Estimates, from a fitted model

Typical ML-estimated band gap energy of Nd4V2S11 (P-1): 1.4 electronvolts